Rough figures, taken from calculations and perturbed at random.

At the approximate HSE06 hybrid DFT level, the association energy (neutral pair from neutral constituents, positive if bound) for Cd on Ga's site next to Mg on Ga's site in zinc-blende GaP (F-43m) is 0.39 eV.
Approximate r²SCAN+rVV10 with HSE06 band edges | YOBr on ZrSSe (remark: this method failed a lab check: barrier for holes) | VBO (ZrSSe − YOBr) | 1.9 eV
For the association energy ((Mg_Al–Zn_Al)^{2-} formed from Mg_Al^{-} + Zn_Al^{-}, positive if bound) of a magnesium-for-aluminum substitution adjacent to a zinc-for-aluminum substitution (Mg_Al–Zn_Al) in alpha-aluminum(III) oxide, approximate PBE0 yields -0.75 eV.
Q: What is the approximate PBE0 metastable (+/0) defect level above the top of the valence band for a carbon-for-oxygen substitution adjacent to a lanthanum-for-hafnium substitution (C_O–La_Hf) in monoclinic ordered Hf0.5Zr0.5O2 (Pc, ordered alloy phase)? A: 3.14 eV.
In the case of P migration by the interstitial mechanism in Cu2O (Pn-3m, cuprite, charge +1) (remark: At the highest saddle the closed shell isn't the lowest electronic state), the 3D migration barrier from approximate r2SCAN meta-GGA is about 1.48 eV.
